Surrogate-model predictions

Q: What does ML-predicted r²SCAN+rVV10 give for C49 HfGe2 (010)/zinc-blende BN (111)B (remark: this method failed a lab check: work of separation)?
A: The interfacial work of separation is 2.6 J/m2.

Task: estimate the ML-predicted r²SCAN+rVV10 result for cubic LuRh2 (110)/orthorhombic HfSi (001).
Answer: interfacial work of separation 3.9 J/m2

Q: What does ML-predicted r²SCAN+rVV10 give for P4/mmm TiAl(101) on P-31m Li2ZrF6(10-10) (remark: this method failed a lab check: work of separation)?
A: The interfacial work of separation is 0.45 J/m2.

Task: estimate the ML-predicted r²SCAN+rVV10 result for α-Co2Si (101)/tetragonal MoO2 (100).
Answer: interfacial work of separation 1.94 J/m2

Q: What does ML-predicted r²SCAN+rVV10 give for hexagonal MgB2 (10-11)/cubic Ir (100)?
A: The interfacial work of separation is 4.43 J/m2.

Q: What does ML-predicted r²SCAN+rVV10 give for cubic YPo (100)/cubic ScPt (110)?
A: The interfacial work of separation is 1.33 J/m2.

Task: estimate the ML-predicted r²SCAN+rVV10 result for Sb (0001)/TiSi (110) (FeB type) (remark: this method has passed no lab check, and failed one on pairs that react).
Answer: interfacial work of separation 0.94 J/m2

Q: What does ML-predicted r²SCAN+rVV10 give for orthorhombic CaBr2 (010)/orthorhombic BaPdS2 (110)?
A: The interfacial work of separation is 0.41 J/m2.

Task: estimate the ML-predicted r²SCAN+rVV10 result for P42/mnm V8N(100) on F-43m TiPtGe(110) (remark: this method failed a lab check: work of separation).
Answer: interfacial work of separation 4.84 J/m2

Task: estimate the ML-predicted r²SCAN+rVV10 result for Pbcn W2C(101) on P63/mmc Pt2Si3(0001).
Answer: interfacial work of separation 3.94 J/m2

Task: estimate the ML-predicted r²SCAN+rVV10 result for P-3m1 NiTe2(0001) on Pm-3m TlBr(110) (remark: this method failed a lab check: work of separation).
Answer: interfacial work of separation 0.35 J/m2

Q: What does ML-predicted r²SCAN+rVV10 give for tetragonal TaRu (101)/cubic CaTe (100) (remark: this method failed a lab check: work of separation)?
A: The interfacial work of separation is 1.49 J/m2.